Surrogate-model predictions

yttrium dodecaboride (111) (Fm-3m)/Ta2GaC(0001) (P63/mmc) by estimated r2SCAN+rVV10 → work of separation W_sep 8.02 J m-2
PdGa(100) (P213)/palladium(100) (Fm-3m) by estimated r2SCAN+rVV10 → work of separation W_sep 3.44 J m-2
Ge2As2Te5(0001) (P-3m1)/beryllium sulfide (110) (F-43m) by estimated r2SCAN+rVV10 → work of separation W_sep 0.27 J m-2
Cr5B3(112) (I4/mcm)/gallium selenide (0001) (P63/mmc) by estimated r2SCAN+rVV10 (remark: this method failed a lab check: work of separation) → work of separation W_sep 1.53 J m-2
Nb3Au(110) (Pm-3n)/Lu2WO6(001) (P2/c) by estimated r2SCAN+rVV10 (remark: this method failed a lab check: work of separation) → work of separation W_sep 3.59 J m-2
RbNdSe2(0001) (R-3m)/bismuth dioxide (111) (C2/c) by estimated r2SCAN+rVV10 → work of separation W_sep 0.63 J m-2
Im-3m Mo(111) on Im-3m W(110) by estimated r2SCAN+rVV10 → work of separation W_sep 4.94 J m-2
TiTc(100) (Pm-3m)/LaRh(010) (Cmcm) by estimated r2SCAN+rVV10 → work of separation W_sep 2.64 J m-2
BaMg2Sb2(0001) (P-3m1)/zinc silicon nitride (100) (Pna21) by estimated r2SCAN+rVV10 → work of separation W_sep 1.44 J m-2
film of CuPd(110) on tellurium dioxide (101) by estimated r2SCAN+rVV10 (remark: this method failed a lab check: a work of adhesion's change between two substrates) → work of separation W_sep 0.96 J m-2
diplatinum silicide (100) (I4/mmm)/calcium pyrovanadate (001) (P-1) by estimated r2SCAN+rVV10 (remark: this method failed a lab check: work of separation) → work of separation W_sep 0.86 J m-2
Pd3Sn(111) (Pm-3m)/pentatantalum trisilicide (101) (I4/mcm) by estimated r2SCAN+rVV10 → work of separation W_sep 3.5 J m-2
Fm-3m Ag(110) on F-43m AlSb(111)A by estimated r2SCAN+rVV10 (remark: this method failed a lab check: work of separation) → work of separation W_sep 1.28 J m-2
Fm-3m Fe3Si(100) on Fm-3m TiN(100) by estimated r2SCAN+rVV10 → work of separation W_sep 3.13 J m-2
P4/mmm FePd(101) on P63/mmc Ho(10-11) by estimated r2SCAN+rVV10 → work of separation W_sep 3.34 J m-2
indium nitride (11-20) (P63mc)/magnesium germanium arsenide (100) (I-42d) by estimated r2SCAN+rVV10 → work of separation W_sep 1.65 J m-2